Surrogate-model predictions

Calculations on Ag on Si's site next to interstitial Fe in alpha-quartz SiO2 [P3221] with surrogate HSE06 hybrid DFT yield an association energy (positive = bound) for (Ag_Si-Feᵢ)²⁻ formed from Ag_Si³⁻ + Feᵢ⁺ of 3.54 eV.
With ML-predicted HSE06 hybrid DFT, we obtain for a complex of substitutional In on the Ga site and substitutional Nb on the Ga site in beta-gallium oxide [C2/m, no. 12] an association energy (positive = bound) for Fermi level at the conduction band minimum of 0.04 eV.
With estimated HSE06 hybrid DFT, we obtain for a complex of substitutional Cl on the N site and substitutional Hf on the Al site in 2H-aluminum nitride an association energy (positive = bound) for Fermi level at the conduction band minimum of 1.31 eV.
With ML-estimated HSE06 hybrid DFT, we obtain for a complex of substitutional Br on the S site and substitutional F on the S site in tungstenite (tungsten disulfide) [P6₃/mmc, no. 194] an association energy (positive = bound) for Fermi level at the conduction band minimum of 0.81 eV.
Calculations on a complex of substitutional Pd and substitutional Te in diamond cubic silicon with surrogate HSE06 hybrid DFT yield an association energy (positive = bound) for neutral pair from neutral constituents of 1.65 eV.
Calculations on a complex of substitutional Ba on the Al site and substitutional Fe on the Al site in α-alumina [R-3c, no. 167] with surrogate HSE06 hybrid DFT yield an association energy (positive = bound) for (Ba_Al-Fe_Al)²⁺ formed from Ba_Al⁺ + Fe_Al⁺ of 0.54 eV.
With estimated HSE06 hybrid DFT, we obtain for a complex of substitutional Ga on the Zr site and substitutional In on the Zr site in m-zirconia an association energy (positive = bound) for (Ga_Zr-In_Zr)⁰ formed from Ga_Zr⁰ + In_Zr⁰ of 1.36 eV.
Calculations on a complex of substitutional Te on the O site and the Mn interstitial in hafnon (hafnium silicate) with surrogate HSE06 hybrid DFT yield an association energy (positive = bound) for (Te_O-Mnᵢ)⁺ formed from Te_O⁰ + Mnᵢ⁺ of 0.74 eV.
Calculations on a complex of substitutional Si on the N site and the C interstitial in hexagonal gallium nitride with ML-estimated HSE06 hybrid DFT yield an association energy (positive = bound) for (Si_N-Cᵢ)²⁺ formed from Si_N⁺ + Cᵢ⁺ of 2.02 eV.
With ML-predicted HSE06 hybrid DFT, we obtain for a complex of substitutional P on the O site and the Cr interstitial in cubic scandium oxide [Ia-3, no. 206] an association energy (positive = bound) for (P_O-Crᵢ)⁵⁺ formed from P_O³⁺ + Crᵢ²⁺ of -0.4 eV.
Calculations on a complex of substitutional Sc on the Zn site and the Be interstitial in InGaZnO₄ (IGZO) [P2/m, no. 10] (chemically ordered alloy) with ML-predicted HSE06 hybrid DFT yield an association energy (positive = bound) for (Sc_Zn-Beᵢ)⁺ formed from Sc_Zn⁺ + Beᵢ²⁺ + 2 e⁻ of -0.57 eV.
With ML-estimated HSE06 hybrid DFT, we obtain for Ti on Hf's site next to interstitial H in monoclinic HfO2 [P21/c] an association energy (positive = bound) for Fermi level in the middle of the gap of 0.2 eV.